Surrogate-model predictions

formula	method	remark	work per unit area to separate the interface into two free surfaces [J/m²]
Pm-3m Ni3Si(110) on Pm-3n W(100)	ML-estimated r²SCAN+rVV10	-	5.7
orthorhombic Cr$_{3}$C$_{2}$(001)/orthorhombic Cu$_{3}$Sn(021) stack	ML-estimated r²SCAN+rVV10	-	3.15
Pm-3m HoTl(110) on P63mc CdSe(10-10)	ML-estimated r²SCAN+rVV10	this method failed a lab check: work of separation	1.21
hexagonal Mg(0001)/fcc Co(111) stack	ML-estimated r²SCAN+rVV10	-	2.72
cubic CdTe(110)/monoclinic Ag$_{2}$SiS$_{3}$(001) stack	ML-estimated r²SCAN+rVV10	-	0.32
δ-Ni$_{2}$Si(101)/orthorhombic Ta$_{5}$B$_{6}$(010) stack	ML-estimated r²SCAN+rVV10	-	5.19
Im-3m Na(110) on Fm-3m Ir(100)	ML-estimated r²SCAN+rVV10	-	2
Pm-3n Nb3Sn(100) on F-43m GaAs(110)	ML-estimated r²SCAN+rVV10	this method failed a lab check: work of separation	2.18